Machine-learning estimates, not calculations

Within ML-predicted r²SCAN+rVV10, HfSi2(010)/KI(110) (remark: this method failed a lab check: work of separation) is found to have a work of separation of 0.3 J/m².

K(110) on SnO2-ended BaSnO3(001) (cubic perovskite structure) was studied in ML-predicted r²SCAN+rVV10 (remark: this method failed a lab check: a work of adhesion's change between two substrates), where its work of separation equals 1.7 J/m².

YbIn(110)/Mo3Ge(100) was studied in ML-predicted r²SCAN+rVV10, where its work of separation equals 2.7 J/m².

Within ML-predicted r²SCAN+rVV10, Pm-3m HoRh(110) on Fm-3m Au(100) is found to have a work of separation of 2.9 J/m².